Calculated results with some random noise added

Crystal & Symmetry & System & Theory & Migration barrier (in all three dimensions) [eV] \\
\hline
Au & Fm-3m & Ta migration by the vacancy mechanism, fcc, on Au's site, paired with a vacancy of Au & approximate DFT (r2SCAN) & 1.86 \\